ML-HSE06+SOC gives the In0.375Al0.625As0.875Sb0.125–In0.25Al0.75As0.1875Sb0.8125 heterointerface, coherently strained to (001)-oriented GaSb (remark: this method failed a lab check) an electron barrier from In0.375Al0.625As0.875Sb0.125 into In0.25Al0.75As0.1875Sb0.8125 of 0.7 eV.

ML-HSE06+SOC predicts that the silicon–AlAsSb (6.25% Sb) heterointerface, coherently strained to (110)-oriented Hg0.1875Mg0.8125S (remark: this method failed a lab check) has an electron barrier from Si into AlAs0.9375Sb0.0625 of 0.4 eV.